Estimated by a model fitted to DFT

ML-predicted r²SCAN+rVV10 predicts that face-centered cubic Rh(111) on top of rhombohedral MgPdF6(01-12) (remark: this method failed a lab check: work of separation) has a W_sep of 2.23 J/m2.
ML-predicted r²SCAN+rVV10 gives orthorhombic BaI2(100) on top of orthorhombic CoAsS(010) a W_sep of 0.57 J/m2.
ML-predicted r²SCAN+rVV10 gives cubic HfN(100) on top of tetragonal BaHfN2(001) (remark: this method failed a lab check: work of separation) a W_sep of 0.83 J/m2.
ML-predicted r²SCAN+rVV10 predicts that rhombohedral RbNdSe2(0001) on top of hexagonal MoSe2(0001) has a W_sep of 0.29 J/m2.